ML-r2SCAN+U gives monoclinic SrTi2P2Pd2O11 (space group P21/m) (remark: without LO-TO splitting) a highest-frequency Γ mode without LO–TO splitting of 1152 cm⁻¹.

ML-DFT-r2SCAN gives Rh in Cu at 800 K a Gibbs free energy of grain boundary segregation of -0.1 eV.

ML-DFT-r2SCAN gives a-Al2O3 covered by Ca3Ru (remark: a learned potential made the glass; this method failed a lab check) an effective work function (EWF) of 3.3 eV.

ML-DFT-r2SCAN predicts that orthorhombic intermetallic CaLa2Ga3(010) surface (space group Cmcm) has an electron work function of 2.6 eV.